These notes report only estimates from a machine-learned model of what the named methods would give, not calculations or measurements. Some random noise has been added.

ML-HSE06 hybrid DFT | diamond cubic Si containing the Nb_i defect attached to a single InV defect | capture energy (drop in energy on adding one neutral interstitial to the neutral cluster) | about 2.2 eV
The ML-r2SCAN meta-GGA number for the work of adhesion (energy per area to part the interface into relaxed surfaces, leaving the impurity where the energy is lower) of titanium nitride (001) on dinickel boride (101) (CuAl2 structure) with 6.3e14 atoms/cm² of chlorine trapped beneath the film (remark: not checked against measurements) is about 0.7 J m-2.
Density functional theory with ML-r2SCAN meta-GGA puts the relaxed film-substrate work of separation for palladium(001) bonded to zinc oxide (10-10) (wurtzite structure) with 11.9 hydrogen atoms per square nanometre in between (remark: not checked against measurements) at about 1.13 J m-2.
This section concerns the vacancy–titanium complex (Vac_O–Ti_i) in cubic scandium oxide (Ia-3), whose pair binding energy (isolated defects minus complex) for neutral defects in ML-HSE06 hybrid DFT is 0.5 eV.
With exchange and correlation described by ML-HSE06 hybrid DFT, the binding energy (positive if they attract) (between neutral defects) for the Au_{i}–Pd_{i} pair in bixbyite In2O3 is about 0.6 eV.
Applied to the C-Nb pair ($\mathrm{C_{N}}$–$\mathrm{Nb_{i}}$) in wurtzite AlN (P6$_{3}$mc, No. 186), ML-HSE06 hybrid DFT gives the binding energy (positive if they attract) (between neutral defects) as 5.38 eV.
Going by ML-HSE06 hybrid DFT, the binding energy (> 0 is attractive) for neutral pair from neutral constituents for interstitial Cu next to interstitial Ta in ceria (CeO2) (Fm-3m) should be 0.6 eV.
Modelling gold(111) in contact with niobium nitride (001) (rock salt structure) across an interface containing phosphorus at a dose of 1.1e15 cm^-2 (remark: not checked against measurements) with ML-r2SCAN meta-GGA, one finds that the impurity-modified work of separation is about 0.80 J m-2.
In this work, the relaxed work of adhesion for a layer of tantalum(110) on a substrate of aluminum nitride (11-20) (wurtzite structure) with 3.1 aluminum atoms per square nanometre sandwiched between them (remark: not checked against measurements) at the ML-r2SCAN meta-GGA level is 2.1 J m-2.
